Output of a DFT surrogate for real and hypothetical materials.

| Compound | Space group | Theory | Remark | Result |
|---|---|---|---|---|
| ZrS2 monolayer in contact with VTe2 | - | ML-r²SCAN+rVV10 with HSE06 band edges | this method failed a lab check | electron barrier 0.27 eV |
| Ba2PdAs2 | C2/m, No. 12 | ML-r²SCAN+rVV10 | - | predicted band gap 0.00 eV |